Compound  Functional  Remark  Estimated E_g (Tauc) [eV]
glassy lanthanum-germanium-antimony (12 at.% La, 52 at.% Ge and 36 at.% Sb)  ML-r²SCAN with HSE06's shift  a learned potential made the glass; this method failed a lab check  0.47
amorphous Nb70Si22Hf8 oxynitride with 23% N  ML-r²SCAN with HSE06's shift  a learned potential made the glass; this method failed a lab check  3.45
glassy arsenic-tellurium-selenium (49 at.% As, 9 at.% Te and 42 at.% Se)  ML-r²SCAN with HSE06's shift  a learned potential made the glass; this method failed a lab check  1.24
glassy Zr21Ti9.4Na5.8O63.8  ML-r²SCAN with HSE06's shift  a learned potential made the glass; this method failed a lab check  4.46
glassy arsenic-tellurium-selenium (19 at.% As, 66 at.% Te and 15 at.% Se)  ML-r²SCAN with HSE06's shift  a learned potential made the glass; this method failed a lab check  0.65
glassy Si15.7Hf13.5Al8.2O46.3N16.3  ML-r²SCAN with HSE06's shift  a learned potential made the glass; this method failed a lab check  4.47
glassy Zn16.2W9Ge8.7In2.2O63.9  ML-r²SCAN with HSE06's shift  a learned potential made the glass; this method failed a lab check  4.10
glassy Ti12.4Al12La7.5Sc5.6O62.5  ML-r²SCAN with HSE06's shift  a learned potential made the glass; this method failed a lab check  4.53
glassy Hf16.8Y12.1La7.7O63.4  ML-r²SCAN with HSE06's shift  a learned potential made the glass; this method failed a lab check  5.45
glassy Hf25.3Nb4Y4O66.7  ML-r²SCAN with HSE06's shift  a learned potential made the glass; this method failed a lab check  4.52
amorphous In19Zn19Se62  ML-r²SCAN with HSE06's shift  a learned potential made the glass; this method failed a lab check  1.48
amorphous Ta41Ga35Ti24 oxide  ML-r²SCAN with HSE06's shift  a learned potential made the glass; this method failed a lab check  4.45
glassy germanium-silicon-tellurium (25 at.% Ge, 14 at.% Si and 61 at.% Te)  ML-r²SCAN with HSE06's shift  a learned potential made the glass; this method failed a lab check  0.66
glassy In27.7Ge8.7Sn1.5O62  ML-r²SCAN with HSE06's shift  a learned potential made the glass; this method failed a lab check  2.34
amorphous Bi79W21 oxide  ML-r²SCAN with HSE06's shift  a learned potential made the glass; this method failed a lab check  3.36
amorphous Al55Zr29Si16 oxynitride with 42% N  ML-r²SCAN with HSE06's shift  a learned potential made the glass; this method failed a lab check  3.84
glassy Al33.6Hf8.9O36.2N21.3  ML-r²SCAN with HSE06's shift  a learned potential made the glass; this method failed a lab check  4.25
glassy arsenic-selenium-sulfur (17 at.% As, 58 at.% Se and 25 at.% S)  ML-r²SCAN with HSE06's shift  a learned potential made the glass; this method failed a lab check  1.66
glassy Si18.5Al10.4Ti8.2O51N12  ML-r²SCAN with HSE06's shift  a learned potential made the glass; this method failed a lab check  3.88
amorphous Ge39Si22Se39  ML-r²SCAN with HSE06's shift  a learned potential made the glass; this method failed a lab check  0.96
amorphous Si44La41Co15 oxide  ML-r²SCAN with HSE06's shift  a learned potential made the glass; this method failed a lab check  4.81
glassy gallium-silver-indium-selenium (34 at.% Ga, 31 at.% Ag, 4 at.% In and 31 at.% Se)  ML-r²SCAN with HSE06's shift  a learned potential made the glass; this method failed a lab check  0.80
glassy Si26.1Y9.6O59.8N4.5  ML-r²SCAN with HSE06's shift  a learned potential made the glass; this method failed a lab check  5.91
glassy germanium-arsenic-antimony-tellurium (10 at.% Ge, 23 at.% As, 7 at.% Sb and 60 at.% Te)  ML-r²SCAN with HSE06's shift  a learned potential made the glass; this method failed a lab check  0.65
glassy Ge5Sb3Te2  ML-r²SCAN with HSE06's shift  a learned potential made the glass; this method failed a lab check  0.27
amorphous Hf64Si20Al16 oxide  ML-r²SCAN with HSE06's shift  a learned potential made the glass; this method failed a lab check  5.73
amorphous Hf82Sr16Ni2 oxide  ML-r²SCAN with HSE06's shift  a learned potential made the glass; this method failed a lab check  5.36
silicon strontium oxynitride glass (Sr/(Si+Sr) = 0.1, N/(N+O) = 0.12)  ML-r²SCAN with HSE06's shift  a learned potential made the glass; this method failed a lab check  6.07
amorphous Ga15Sb49S36  ML-r²SCAN with HSE06's shift  a learned potential made the glass; this method failed a lab check  0.52
amorphous Te39Se61  ML-r²SCAN with HSE06's shift  a learned potential made the glass; this method failed a lab check  0.84
glassy Sr31.6B7.7Si5.9O54.9  ML-r²SCAN with HSE06's shift  a learned potential made the glass; this method failed a lab check  4.82
glassy Si13.7Al12.6B11.8O57.5N4.3  ML-r²SCAN with HSE06's shift  a learned potential made the glass; this method failed a lab check  6.37